Machine-learning estimates, not calculations

- LaAlO$_3$(10$\bar{1}$4) with an Y(0001) overlayer: ML-r2SCAN+rVV10 (remark: this method failed a lab check: a work of adhesion's change between two substrates) work of separation 2.05 J/m²
- cubic PdCu$_3$(100)/cubic SrMg(100) stack: ML-r2SCAN+rVV10 work of separation 2.58 J/m²
- Fm-3m Ca(110) on R-3m Bi2Te3(0001): ML-r2SCAN+rVV10 (remark: this method failed a lab check: work of separation) work of separation 2.32 J/m²
- Fm-3m Au(111) on I-4 Ni3P(101): ML-r2SCAN+rVV10 work of separation 2.42 J/m²
- orthorhombic K$_2$Se$_3$(010)/tetragonal WO$_3$(001) stack: ML-r2SCAN+rVV10 work of separation 0.55 J/m²
- trigonal Cs$_2$PtC$_2$(10$\bar{1}$0)/monoclinic LaTaO$_4$(001) stack: ML-r2SCAN+rVV10 work of separation 0.7 J/m²
- cubic LuMg(100)/cubic YPt$_3$(100) stack: ML-r2SCAN+rVV10 work of separation 5.05 J/m²
- Pm-3m Ti3AlN(111) on Fm-3m NiSi2(111): ML-r2SCAN+rVV10 work of separation 3.36 J/m²
- C15 HfMo$_2$(100)/hexagonal LaGa$_2$(10$\bar{1}$2) stack: ML-r2SCAN+rVV10 work of separation 2.99 J/m²
- body-centered tetragonal In(001)/orthorhombic YGe(010) stack: ML-r2SCAN+rVV10 work of separation 1.49 J/m²
- cubic AlAs(110)/tetragonal BaZrN$_2$(001) stack: ML-r2SCAN+rVV10 work of separation 0.66 J/m²
- tetragonal Mn$_2$Au(110)/fcc Cu(100) stack: ML-r2SCAN+rVV10 work of separation 2.66 J/m²
- B2 YAg(110)/AlB2-type YSi$_2$(10$\bar{1}$0) stack: ML-r2SCAN+rVV10 work of separation 2.16 J/m²
- orthorhombic Ta$_3$N$_5$(110)/tetragonal SrCu$_2$O$_2$(100) stack: ML-r2SCAN+rVV10 work of separation 1.53 J/m²
- YSi(010) with a Ru(0001) overlayer: ML-r2SCAN+rVV10 (remark: this method has passed no lab check, and failed one on pairs that react) work of separation 3.01 J/m²
- orthorhombic RuSb$_2$(110)/orthorhombic YBO$_3$(100) stack: ML-r2SCAN+rVV10 work of separation 0.75 J/m²
- tetragonal MnPd(001)/cubic YZn(100) stack: ML-r2SCAN+rVV10 work of separation 3.2 J/m²
- Pmn21 Cu2MgSiS4(010) on R-3m KLaO2(0001): ML-r2SCAN+rVV10 work of separation 0.3 J/m²
- tetragonal MnPd(110)/L12 HfIr$_3$(111) stack: ML-r2SCAN+rVV10 work of separation 4.13 J/m²
- R-3m RbHoSe2(10-14) on P-3m1 BaMg2As2(10-11): ML-r2SCAN+rVV10 work of separation 0.66 J/m²
- hexagonal C(0001)/WC-type ZrTe(10$\bar{1}$1) stack: ML-r2SCAN+rVV10 work of separation 0.71 J/m²
- B20 PdGa(100)/cubic PbS(100) stack: ML-r2SCAN+rVV10 (remark: this method failed a lab check: work of separation) work of separation 0.9 J/m²
- orthorhombic BaPd(111)/orthorhombic Ag$_3$Sn(001) stack: ML-r2SCAN+rVV10 work of separation 1.51 J/m²
- orthorhombic MoO$_3$(100)/monoclinic ZrS$_3$(001) stack: ML-r2SCAN+rVV10 work of separation 0.21 J/m²
- cubic MgPd(110)/orthorhombic TlF(100) stack: ML-r2SCAN+rVV10 (remark: this method failed a lab check: work of separation) work of separation 0.72 J/m²
- Pm-3m SmRh(110) on Cmcm V2B3(010): ML-r2SCAN+rVV10 work of separation 3.72 J/m²
- bcc Ta(111)/trigonal TiSe$_2$(0001) stack: ML-r2SCAN+rVV10 work of separation 2.29 J/m²
- fcc Rh(111)/tetragonal CoSn$_2$(110) stack: ML-r2SCAN+rVV10 work of separation 3.27 J/m²
- cubic ScPt$_3$(100)/orthorhombic FeAl$_3$Si$_2$(001) stack: ML-r2SCAN+rVV10 work of separation 4.86 J/m²
- orthorhombic Si$_2$N$_2$O(110)/rhombohedral BaSiF$_6$(10$\bar{1}$0) stack: ML-r2SCAN+rVV10 work of separation 0.92 J/m²
- orthorhombic Ru$_5$Si$_3$(010)/cubic ZrB$_{12}$(100) stack: ML-r2SCAN+rVV10 work of separation 4.58 J/m²
- monoclinic TaSe$_3$(10$\bar{1}$)/hexagonal NiSb(0001) stack: ML-r2SCAN+rVV10 work of separation 1.31 J/m²